Machine-learning estimates for real and hypothetical materials (not simulated directly):

1. Ag3PaPrBr3Cl8 (space group P-1, #2), (101) facet: ML-r2SCAN+rVV10 surface energy 0.21 J/m2
2. MgCdZn2As4 (space group P21), Li on Zn's site: ML-HSE06 (remark: further charges may be stable) transition level above valence band (0/-1) 0.00 eV
3. lithium dichromate (space group P-1, #2), V_O[0], O-rich conditions: ML-r2SCAN formation energy 1.80 eV
4. PtAl3 (space group Pm-3m): ML-r2SCAN, quasi-harmonic to first order mean linear thermal expansion at 300 K by r2SCAN 11.9 10⁻⁶/K
5. Al3MgSi6 (space group Pmma, #51): ML-r2SCAN bulk modulus 83 GPa
6. AuGa2/AlN (000-1) Schottky contact: ML-r2SCAN with HSE06 band edges (remark: this method failed a lab check) electron barrier 2.66 eV
7. NbS2/ZrSe2 monolayer contact: ML-r2SCAN+rVV10 with HSE06 band edges (remark: this method failed a lab check) electron barrier 1.05 eV
8. amorphous Sb88Al9Ti3 oxide: an ML model of a learned potential density 4.31 g/cm³